Machine-learning estimates, not calculations

Within estimated HSE06, sulfur at a phosphorus site paired with titanium replacing a gallium atom in zinc-blende GaP (space group F-43m) (remark: shallow levels aren't counted) is found to have a ε(+2/+1) − E_V of 0.32 eV.
A complex of the Ti vacancy and a vacancy on the Ti site in rutile (TiO2) was studied in ML-predicted HSE06, where its binding energy (positive if they attract) (between neutral defects) equals 0.62 eV.
Ni_int in the +3 charge state in GaN (space group P63mc) (wurtzite) was studied in ML-estimated HSE06, where its migration barrier equals 1.61 eV.
Se on As's site next to interstitial H in cubic BAs (space group F-43m) was studied in ML-estimated HSE06 (remark: shallow levels aren't counted), where its +1/0 charge-state transition energy above the VBM equals 0.1 eV.
One La atom in place of a host C atom adjacent to a single Ga atom replacing Si in 4H-SiC was studied in surrogate HSE06, where its binding energy of the complex formed via Ga_Si(-1) + La_C(0) → Ga_Si–La_C(-1) equals 0.47 eV.
Within ML-estimated HSE06, a nearest-neighbor pair of tungsten replacing a zirconium atom and carbon in place of one oxygen atom in monoclinic ZrO2 is found to have a complex binding energy for total charge +6 of -0.52 eV.
Within ML-estimated HSE06, one Nb atom in place of a host B atom directly beside substitutional O on the N site in bulk hexagonal BN (remark: shallow levels aren't counted) is found to have a ε(+1/0) measured down from the conduction band edge of 1.98 eV.
Within estimated HSE06, a pair made of vanadium at an interstitial site and Be at an interstitial site in diamond (C) is found to have a pairing energy (positive = bound) for Be_{i}[0] + vanadium_{i}[+1] -> (Be_{i}-vanadium_{i})[+1] of 2.06 eV.
La on Zn's site next to Se on S's site in zinc-blende ZnS was studied in estimated HSE06, where its binding energy (positive if they attract) (between neutral defects) equals 0.04 eV.
Within surrogate HSE06, Ta occupying one Ga site immediately neighbouring S occupying one O site in β-Ga2O3 (remark: shallow levels aren't counted) is found to have a CBM-referenced depth of ε(+2/+1) of 0.99 eV.
Within estimated HSE06, substitutional Nb on the Al site with S substituting for O as its nearest neighbour in θ-Al2O3 (remark: shallow levels aren't counted) is found to have a +2/+1 level relative to the VBM of 3.14 eV.
The nearest-neighbour configuration of Mo occupying one In site and the Fe interstitial in c-In2O3 was studied in ML-estimated HSE06 (remark: shallow levels aren't counted), where its E(+2/+1) − E_VBM equals 2.24 eV.
Cl on O's site next to Si on Sn's site in α-SnO was studied in surrogate HSE06, where its equilibrium binding energy at the conduction band's bottom equals 0.14 eV.
Within ML-HSE06, C substituting for La and one Ti atom in place of a host La atom side by side in A-type La2O3 is found to have a binding energy associated with C_La(+4) + Ti_La(+1) → C_La–Ti_La(+5) of 0.36 eV.
Within surrogate r2SCAN, mobile interstitial Ni carrying total charge +1 in Sc2O3 (space group Ia-3) (bixbyite) is found to have an activation energy for migration of 1.21 eV.
Within estimated r2SCAN, Si on interstitial sites, q = +4 in CaF2 (space group Fm-3m) (fluorite-type) is found to have a kinetic barrier to long-range diffusion of 2.33 eV.
A complex of substitutional aluminum on the hafnium sublattice and lutetium in place of one hafnium atom in monoclinic HfO2 (space group P21/c) was studied in ML-predicted HSE06, where its energy gain upon Al_Hf(-1) + Lu_Hf(-1) → Al_Hf–Lu_Hf(-2) equals -0.01 eV.
Within ML-HSE06, substitutional W on the Al site next to the Mn-on-Al substitution in wurtzite AlN (space group P63mc) is found to have a binding energy (positive if they attract) (Mn_Al(0) + W_Al(+3) → Mn_Al–W_Al(+3)) of 0.1 eV.
Within ML-HSE06, the In_Si-K_i pair in hafnon, HfSiO4 is found to have a binding energy (positive if they attract) (Fermi level at the valence band's top) of 0.19 eV.
A P_Si substitution next to an extra, interstitial potassium atom in low quartz (SiO2) was studied in estimated HSE06 (remark: shallow levels aren't counted), where its ε(+2/0) − E_V equals 4.36 eV.
Interstitial Cr diffusion in Si3N4 (space group P63/m) (β-phase, charge 0) was studied in surrogate r2SCAN, where its diffusion barrier equals 0.36 eV.
Within ML-HSE06, C(Ga) diffusing via V(Ga) carrying total charge -2 in GaAs (space group F-43m) (zinc-blende) is found to have a diffusion barrier of 2.98 eV.
A N_O substitution beside arsenic on the zinc site in wurtzite ZnO (space group P63mc) was studied in ML-estimated HSE06, where its defect-pair binding energy for As_Zn(+1) + N_O(-1) → As_Zn–N_O(0) equals 1.32 eV.
Within ML-estimated HSE06, scandium substituting for zirconium beside nitrogen on the oxygen site in Hf0.5Zr0.5O2 in hafnia's polar orthorhombic form, with Hf and Zr in alternate (001) planes (remark: shallow levels aren't counted) is found to have a +2/+1 level relative to the VBM of 1.96 eV.